# Surrogate-model predictions for real and hypothetical materials (not calculations)

a-HfO2 with a TlW overlayer, interfacial oxygen 7 nm⁻² was studied in ML-r²SCAN (remark: a learned potential made the glass; this method failed a lab check), where its gate electrode EWF equals 4.74 eV.